Learned estimates of DFT results for materials that may not exist:

When monoclinic Al2InNaTe4 (P21) is calculated with ML-r²SCAN and r²SCAN+rVV10, the electronic permittivity is 7.35. We ran ML-r2SCAN on triclinic Li10Pb5Rb2S4Si3Ti (P1) and found that its electronic permittivity by r2SCAN is 9.5. When rhombohedral S32Ti15Zr (R-3m) is calculated with ML-HSE06, the electronic permittivity is 11.8. We ran ML-HSE06, on the structure from r²SCAN+U on NiSiO3 (R-3) and found that its electronic permittivity is 3.66.